## W6AlRh in I4/mmm
ML-r²SCAN results
bulk modulus K: 287 GPa

## monolayer WSe2/Ni(111)
ML-r2SCAN+rVV10 results
rigid work of separation: 1.07 J/m2